Estimated by a model fitted to DFT

tetragonal TiH2 (101) covered by tetragonal RuO2 (101) / surrogate r2SCAN+rVV10 / separation work 4.28 J m-2
cubic Rb2Se (110) covered by cubic BP (110) / surrogate r2SCAN+rVV10 / separation work 0.64 J m-2
tetragonal ZnAl2Se4 (100) covered by cubic RbF (100) / surrogate r2SCAN+rVV10 / separation work 0.17 J m-2
cubic LuIr2 (111) covered by cubic CoGa (111) / surrogate r2SCAN+rVV10 / separation work 4.02 J m-2
tetragonal ZrSiO4 (100) covered by orthorhombic BaAu2P4 (011) / surrogate r2SCAN+rVV10 / separation work 0.92 J m-2
tetragonal LaCuOSe (102) covered by cubic Pd3Sn (100) / surrogate r2SCAN+rVV10 (remark: this method failed a lab check: work of separation) / separation work 1.7 J m-2
rhombohedral Ga2O3 (01-12) covered by tetragonal SrBr2 (001) / surrogate r2SCAN+rVV10 / separation work 0.68 J m-2
cubic RbCaF3 (110) covered by cubic YN (100) / surrogate r2SCAN+rVV10 / separation work 0.54 J m-2
orthorhombic CdP2 (100) covered by cubic TiRu (110) / surrogate r2SCAN+rVV10 (remark: this method failed a lab check: work of separation) / separation work 2.21 J m-2
cubic ZnAl2O4 (110) covered by cubic Na2S (110) / surrogate r2SCAN+rVV10 / separation work 0.95 J m-2
I4/mmm MoSi2(001) on Fm-3m CdF2(110) / surrogate r2SCAN+rVV10 (remark: this method failed a lab check: work of separation) / separation work 1.66 J m-2
cubic SrN2O6 (110) covered by cubic PrHg (110) / surrogate r2SCAN+rVV10 (remark: this method failed a lab check: work of separation) / separation work 1.86 J m-2
monoclinic ZnV2O6 (201) covered by cubic TbMg (100) / surrogate r2SCAN+rVV10 (remark: this method failed a lab check: work of separation) / separation work 3.71 J m-2
SiO2 (100) [P4_12_12] covered by cubic Li2S (110) / surrogate r2SCAN+rVV10 / separation work 2.05 J m-2
cubic CdTe (100) covered by cubic YNiBi (110) / surrogate r2SCAN+rVV10 / separation work 1 J m-2
hexagonal Li3As (10-10) covered by cubic GaP (111)B / surrogate r2SCAN+rVV10 / separation work 1.09 J m-2